Approximate values from a learned model for real and hypothetical materials:

C10H18OS4(10-1) surface (P-1), from the bulk band edges by ML-r2SCAN → ionization energy 4.68 eV